Estimated by a model fitted to DFT

| Compound | Functional | Ideal work of separation [J/m2] |
|---|---|---|
| Fm3̄m PbF₂ (110) on top of R3̄m CuRhO₂ (011̄2) | estimated r2SCAN+rVV10 | 0.98 |
| Cmcm NbB (001) on top of P3̄m1 Sb₂Te (0001) | estimated r2SCAN+rVV10 | 1.76 |